crystal, space group, system, functional, remark, result
In₄Mg₇Sr₃, "C2/m, monoclinic", -, ML-PBEsol, -, E_form -0.3 eV per atom
antimony chloride oxide, "P4/nmm, tetragonal", -, ML-r2SCAN, -, rigidity modulus 23 GPa
C₈H₂₄FeN₂Ba₁₀Sn₄, "I-4, tetragonal", -, ML-r2SCAN+rVV10, -, effective mass of a hole (m*h) 7 m_e
Bi₃InAl₂S₉, "R3, rhombohedral", (14-50) facet, ML-r2SCAN+rVV10, -, valence band maximum below the vacuum level 5.9 eV
elemental ruthenium, "P6₃/mmc, hexagonal", dilute Sn solute, ML-r2SCAN, -, solution enthalpy referenced to the pure solute element 0.8 eV
amorphous Si78B12Mg7Al3 oxide, -, -, ML-r2SCAN+rVV10, a learned potential made the glass, Young's modulus E 63 GPa
Au2Pb on InAlAs2(001), -, -, ML-r2SCAN, -, interfacial energy per unit area (γ_int) 0.4 J m-2
Ni₂B–3C-SiC(100) interface, -, -, ML-r2SCAN with HSE06 band edges, this method failed a lab check, barrier height ΦBn 0.6 eV
Ti₂ON₂, "P1, triclinic", substitutional vanadium impurity at the Ti site, "an ML model of the study of a defect (r2SCAN, against HSE06's band edges)", further charges may be stable, ΔHf of the defect at EF = E_VBM + Eg/2 in its most favorable growth limit 0.3 eV
WHfO, "P4/nmm, tetragonal", (001) facet, an ML model of the study of adsorption in HSE06 (starting from r2SCAN's structures), -, ΔE_ads(CO) at the HSE06 level -0.8 eV
Mg₂MnSe₃, "P-6m2, hexagonal", substitutional Fe impurity at the Mn site, ML-HSE06, further charges may be stable, (-1/0) thermodynamic transition level above the valence band edge 2.2 eV
non-crystalline germanium zinc silicon niobium oxide (Ge₀.₅₆Zn₀.₂₂Si₀.₁₈Nb₀.₀₄O₁.₈), -, -, ML-r2SCAN with HSE06's shift, a learned potential made the glass; this method failed a lab check, estimated Tauc gap energy ET 4.4 eV